crystal; symmetry; case; functional; remark; result
In0.625Ga0.375As/Al0.3125Ga0.6875As0.5625Sb0.4375 on InP(001); -; -; ML-HSE06+SOC; this method failed a lab check; electron barrier from the first layer into the second 0.78 eV
R-3c Al2O3(01-12) on P213 RuSi(100); -; -; ML-r2SCAN+rVV10; this method failed a lab check; work of separation 1.50 J/m²
Na2YReN4; I2_12_12_1; N on the Re site (N_Re); ML-r2SCAN with HSE06 band edges; further charges may be stable; transition level above valence band (0/-1) 2.16 eV
Zn3BeSe4; P-43m; neutral Zn monovacancy (V_Zn), Zn-rich; ML-r2SCAN; -; formation energy 3.71 eV
ordered AgTe0.125Se0.875; F-43m; Ag vacancy migration, ion charge: 2, path: the easiest; ML-HSE06 on a learned potential's paths; -; migration barrier 0.28 eV
R-3m Th3N4(0001) on I-42d CuGaS2(101), fit 2; -; -; ML-r2SCAN+rVV10 with HSE06 band edges; -; valence offset (film less substrate) 0.12 eV
AgTaO3/KTaO3 on NdGaO3(001); -; -; an ML model of a dielectric-dependent hybrid+SOC; this method failed a lab check; hole barrier from the first layer into the second 0.91 eV
Zn2Sn2NP3; C2; P monovacancy (V_P); ML-r2SCAN with HSE06 band edges; further charges may be stable; transition level above valence band (0/-1) 0.88 eV
trigonal HfTe2 (0001)/orthorhombic Ir2Si (001) stack; -; -; ML-r2SCAN+rVV10; this method failed a lab check; work of separation 0.92 J/m²
Na4Ca3UBr16; C2/m; -; ML-r2SCAN+rVV10 and HSE06; -; static dielectric constant 6.46
amorphous Zr35Ta29In18Si18 oxide; -; -; ML-r2SCAN; a learned potential made the glass; static dielectric constant 16.0
orthorhombic VB (010)/trigonal TiSe2 (0001) stack; -; -; ML-r2SCAN+rVV10; this method failed a lab check; work of separation 2.33 J/m²
molybdenum in aluminum at 800 K; -; -; ML-r2SCAN; -; free energy of segregation to grain boundaries -0.33 eV
Eu2RhRuO6; R-3; -; ML-r2SCAN; without LO-TO splitting; highest zone-center phonon 622 cm-1
amorphous Fe56Co31Hf13; -; -; ML-r2SCAN; a learned potential made the glass; formation energy 0.01 eV/atom
Cs2Pt(CN)4; Imma; (103) surface, from the bulk band edges; ML-r2SCAN; -; ionization potential 6.16 eV
P-3m1 Nd2O2Se(01-11) on P63/mmc GaS(0001); -; -; ML-r2SCAN+rVV10; this method failed a lab check; work of separation 0.31 J/m²
amorphous Zr0.81Hf0.19O0.46N1.03; -; -; ML-r2SCAN with HSE06's shift; "a learned potential made the glass; this method failed a lab check"; estimated Tauc gap 2.76 eV
CaCo2F6; P4_2/mnm; at T = 300 K; ML-r2SCAN+U; -; isotopically pure lattice thermal conductivity 4.9 W/(m K)
MgBe5Pd2Te8; P-4m2; -; ML-HSE06; -; estimated band gap 1.01 eV
CuGa3As2Te2; P-4m2; Mg on Cu's site; ML-HSE06; further charges may be stable; transition level above valence band (+1/0) 0.95 eV
KLiTlSbS4; P-42_1m; -; ML-r2SCAN+rVV10; -; shear modulus 11.4 GPa
ordered In1.5Al0.5O3(11-20) slab; R-3; from the bulk band edges; ML-HSE06; -; ionization potential 6.91 eV
CdSiAsP; I2_12_12_1; As on the P site (As_P), in the growth limit that most favours this defect; ML-r2SCAN with HSE06 band edges; further charges may be stable; formation energy with Fermi level in mid gap -0.03 eV